Estimated by a model fitted to DFT

cubic Y2O3, N incorporated on the O sublattice neighboring B incorporated on the Y sublattice | ML-estimated HSE06 | Eb for B_Y^{0} + N_O^{-} → (B_Y–N_O)^{-} (isolated defects minus complex): 0.66 eV